At the ML-r2SCAN+rVV10 level, BiAlY2 (space group Cmcm, orthorhombic) shows a bulk modulus under hydrostatic loading of 61 GPa.
According to ML-r²SCAN, HfAuSc2 (space group P2_1/m, monoclinic) has a bulk modulus under hydrostatic loading of 93 GPa.
According to ML-r²SCAN, Nb2CoIr (space group Fm-3m) has a bulk modulus under hydrostatic loading of 228 GPa.
At the ML-r2SCAN+U level, Pt2Cu3O5 (space group P4_2/m, tetragonal) shows a bulk modulus under hydrostatic loading of 172 GPa.
According to ML-r²SCAN, La3Sc5ZnS13 (space group Pnnm) has a bulk modulus under hydrostatic loading of 77 GPa.
At the ML-r²SCAN level, Fe2CaOTe2 (space group Pmmn, orthorhombic) shows a bulk modulus under hydrostatic loading of 42 GPa.
According to ML-r²SCAN, Al4Au3MgCa2 (space group P-4m2, tetragonal) has a bulk modulus under hydrostatic loading of 76 GPa.
At the ML-r²SCAN level, Y2Mg6Ga17Si3Pd28 (space group P-42m) shows a bulk modulus under hydrostatic loading of 138 GPa.
According to ML-r²SCAN, Rh46Bi7Al2MgY15 (space group P3m1, trigonal) has a bulk modulus under hydrostatic loading of 152 GPa.
At the ML-r²SCAN level, SnRh6La2 (space group C2/m, monoclinic) shows a bulk modulus under hydrostatic loading of 146 GPa.
At the ML-r²SCAN level, Ti4Po7Rh2Se (space group Cmmm, orthorhombic) shows a bulk modulus under hydrostatic loading of 46 GPa.
At the ML-r²SCAN level, KNb2BCl4F6 (space group P-1) shows a bulk modulus under hydrostatic loading of 15 GPa.